Estimates for ideal, clean interfaces

With ML-predicted r²SCAN+rVV10, we obtain for I4/mmm Gd2BiO2(103) on P4/mmm TaRu(101) a work of interfacial separation of 2.7 J m⁻².
Calculations on P6/mmm TaB2(10-12) on Pa-3 MgSe2(110) with ML-predicted r²SCAN+rVV10 (remark: this method failed a lab check: work of separation) yield a work of interfacial separation of 3 J m⁻².
With ML-predicted r²SCAN+rVV10, we obtain for the Na$_{2}$PtO$_{2}$(010)/HfSe$_{2}$(0001) interface a work of interfacial separation of 0.6 J m⁻².
With ML-predicted r²SCAN+rVV10, we obtain for the Al$_{5}$C$_{3}$N(0001)/Li$_{2}$O(111) interface a work of interfacial separation of 1.7 J m⁻².
With ML-predicted r²SCAN+rVV10, we obtain for the K$_{2}$PtS$_{2}$(011)/La$_{2}$O$_{2}$Te(101) interface a work of interfacial separation of 0.5 J m⁻².
With ML-predicted r²SCAN+rVV10, we obtain for the hexagonal BN(0001)/Bi$_{4}$Te$_{3}$(01$\bar{1}$5) interface a work of interfacial separation of 0.3 J m⁻².
Calculations on the Rb$_{2}$TeCl$_{6}$(111)/GeSb$_{2}$Te$_{4}$(0001) interface with ML-predicted r²SCAN+rVV10 yield a work of interfacial separation of 0.2 J m⁻².
Calculations on the TiAl$_{3}$(001)/NbIr(110) interface with ML-predicted r²SCAN+rVV10 yield a work of interfacial separation of 4.3 J m⁻².
With ML-predicted r²SCAN+rVV10, we obtain for the Co$_{2}$Si(001)/ThSe(100) interface a work of interfacial separation of 2.7 J m⁻².
With ML-predicted r²SCAN+rVV10, we obtain for CuPd(110) bonded to SnO(001) (litharge type) (remark: this method failed a lab check: a work of adhesion's change between two substrates) a work of separation (WoS) of 1.8 J m⁻².
With ML-predicted r²SCAN+rVV10, we obtain for Li(110) on TaC(001) (rock salt structure) (remark: this method has passed no lab check, and failed one on pairs that react) a work of separation (WoS) of 1.8 J m⁻².
With ML-predicted r²SCAN+rVV10, we obtain for the K$_{3}$OI(100)/ferroelectric orthorhombic HfO$_{2}$(100) interface a work of interfacial separation of 2 J m⁻².
Calculations on the La$_{2}$BiO$_{2}$(101)/CsAgO(110) interface with ML-predicted r²SCAN+rVV10 (remark: this method failed a lab check: work of separation) yield a work of interfacial separation of 0.8 J m⁻².
Calculations on the RuO$_{2}$(100)/TiN(100) interface with ML-predicted r²SCAN+rVV10 yield a work of interfacial separation of 2.7 J m⁻².
Calculations on the TiW(110) [bcc (110)]/YNiSb(110) interface with ML-predicted r²SCAN+rVV10 (remark: this method failed a lab check: work of separation) yield a work of interfacial separation of 3.4 J m⁻².
Calculations on the LaCd(110)/Ir$_{2}$Si(010) interface with ML-predicted r²SCAN+rVV10 yield a work of interfacial separation of 3.4 J m⁻².